Surrogate-model predictions

According to ML-estimated r2SCAN+rVV10, fcc Cu (111) on cubic GeTe (100) (remark: this method failed a lab check: work of separation) has a work per unit area to separate the interface into two free surfaces of 1.6 J m-2.
At the ML-estimated r2SCAN+rVV10 level, tetragonal Mn$_{2}$Au (110) on TiSi$_{2}$ (001) [Fddd] shows a work per unit area to separate the interface into two free surfaces of 3.36 J m-2.
At the ML-estimated r2SCAN+rVV10 level, hexagonal NbN (10$\bar{1}$1) on orthorhombic BaPdS$_{2}$ (110) (remark: this method failed a lab check: work of separation) shows a work per unit area to separate the interface into two free surfaces of 2.35 J m-2.
According to ML-estimated r2SCAN+rVV10, P63/m Nb3S4(11-20) on I-42m Ag2BaGeS4(100) (remark: this method failed a lab check: work of separation) has a work per unit area to separate the interface into two free surfaces of 0.59 J m-2.
At the ML-estimated r2SCAN+rVV10 level, Fm-3m TaN(100) on P6322 Ni3N(11-21) shows a work per unit area to separate the interface into two free surfaces of 3.39 J m-2.
According to ML-estimated r2SCAN+rVV10, hcp Os (10$\bar{1}$1) on tetragonal CrO$_{2}$ (100) has a work per unit area to separate the interface into two free surfaces of 2.41 J m-2.
According to ML-estimated r2SCAN+rVV10, cubic Fe (111) on hexagonal NbSe$_{2}$ (0001) has a work per unit area to separate the interface into two free surfaces of 1.69 J m-2.
At the ML-estimated r2SCAN+rVV10 level, Cmcm ScGe(010) on Pnma InSbS3(001) (remark: this method failed a lab check: work of separation) shows a work per unit area to separate the interface into two free surfaces of 1.51 J m-2.
At the ML-estimated r2SCAN+rVV10 level, rutile IrO$_{2}$ (100) on β-Mo$_{2}$N (100) shows a work per unit area to separate the interface into two free surfaces of 3.57 J m-2.
At the ML-estimated r2SCAN+rVV10 level, P4/mbm Hf3Ge2(110) on Fd-3m SrPd2(111) shows a work per unit area to separate the interface into two free surfaces of 2.8 J m-2.
According to ML-estimated r2SCAN+rVV10, cubic YZn (100) on orthorhombic antiperovskite Ba$_{3}$GeO (010) (remark: this method failed a lab check: work of separation) has a work per unit area to separate the interface into two free surfaces of 1.04 J m-2.
According to ML-estimated r2SCAN+rVV10, L10 MnPt (001) on monoclinic BiSe$_{2}$ (100) (remark: this method failed a lab check: work of separation) has a work per unit area to separate the interface into two free surfaces of 2.28 J m-2.